Note: every value here is a machine-learned estimate of the named method's result; none was calculated or measured. Some random noise has been added.

The ML-predicted r2SCAN value of the relaxed work of separation (cost per unit area of detaching the film, with the impurity on the more favourable face) for an interface holding N at a dose of 9.4e14 cm^-2 between Cu(111) and LaGaO₃(100) (remark: not checked against measurements) is 0.07 J/m².
When Ni(111) bonded to baddeleyite-structured ZrO₂(001) with C at a coverage of 1/2 ML in between (remark: not checked against measurements) is treated with ML-predicted r2SCAN, the relaxed work of separation (impurity left on the energetically preferred surface) is about 0.7 J/m².
Modelling an overlayer of In(101) on TiO2-terminated SrTiO₃(001) with 4.0 atoms/nm² of N at the buried interface (remark: this method failed a lab check: a work of adhesion's change between two substrates) with ML-predicted r²SCAN+rVV10, one finds that the relaxed work of separation (cost per unit area of detaching the film, with the impurity on the more favourable face) is 1.1 J/m².
ML-predicted r2SCAN | an interface holding 11.0 atoms of C per square nanometre between In(101) and Sr-terminated SrVO₃(001) (remark: not checked against measurements) | work of separation | about 0.7 J/m²
In this work, the relaxed work of separation (cost per unit area of detaching the film, with the impurity on the more favourable face) for the Pd(111)/Pt-terminated PtCoO₂(0001) junction incorporating Cl at an areal density of 4.2 nm^-2 (remark: this method has passed no lab check, and failed one on pairs that react) at the ML-predicted r²SCAN+rVV10 level is 2.0 J/m².
We report the ML-predicted r2SCAN relaxed interfacial work of separation for an interface holding 8.0 atoms/nm² of Mn between TiN(001) and ZnTiO₃(10-14) (remark: not checked against measurements) as 1.3 J/m².
Turning to Cu(111) on V₂O₅(001) with 9.8e14 atoms/cm² of C trapped beneath the film (remark: not checked against measurements), the ML-predicted r2SCAN relaxed work of separation (cost per unit area of detaching the film, with the impurity on the more favourable face) amounts to about 0.31 J/m².
With ML-predicted r2SCAN, the relaxed film-substrate work of separation for W(110)/LaScO₃(100) with S at an areal density of 10.9 nm^-2 between film and substrate (remark: not checked against measurements) is about 0.2 J/m².
What does ML-predicted r2SCAN give for the work of separation of Pd(111) deposited over 5.4 atoms/nm² of S on MgAl₂O₄(001) (remark: not checked against measurements)? 0.11 J/m².
The ML-predicted r2SCAN value of the relaxed work of separation for Pt(111) on O-terminated PtCoO₂(0001) with 0.57 ML of P trapped beneath the film (remark: not checked against measurements) is about 0.8 J/m².
In the case of the In(101)/Sr-terminated SrVO₃(001) boundary decorated with 4.1e14 atoms/cm² of Mn (remark: not checked against measurements), the work of separation (relaxed separated slabs minus the joined interface, per unit area, with the impurity on its preferred side) from ML-predicted r2SCAN is 0.8 J/m².
